# Output of a DFT surrogate for real and hypothetical materials

ML-DFT (r2SCAN) run on amorphous Si69Sr31 oxide (remark: a learned potential made the glass) finished: ΔE_f = -3.06 eV atom⁻¹
ML-r2SCAN+rVV10 run on amorphous Pb24.4Si7.3La4.5W4.5O59.3 (remark: a learned potential made the glass) finished: density (d) = 7.16 g/cc
ML-DFT (LDA) run on YMg14Cu (space group Amm2, #38) finished: K_0 = 43.9 GPa
ML-DFT (r2SCAN) run on LiTbC (space group Fddd, #70) finished: enthalpy of formation = -0.16 eV atom⁻¹
ML-r2SCAN+U run on SrNi27IrRh4O38 (space group P2_1, #4) (remark: without LO-TO splitting) finished: maximum zone-center phonon frequency (no LO-TO splitting) = 652 1/cm
ML-DFT (r2SCAN) run on La2Ce2AsS3Br3 (space group P63mc) finished: static dielectric constant ε_0 = 14.4
ML-HSE06 + SOC run on AlGaAs (Al fraction 0.1875)/In0.25Al0.75As0.8125Sb0.1875 heterostructure on InP(001) (remark: this method failed a lab check) finished: E_c(In0.25Al0.75As0.8125Sb0.1875) - E_c(Al0.1875Ga0.8125As) = 0.49 eV
ML-DFT (r2SCAN) run on Ca3(PO4)2 (space group P63/mmc) finished: static dielectric constant ε_0 = 14.9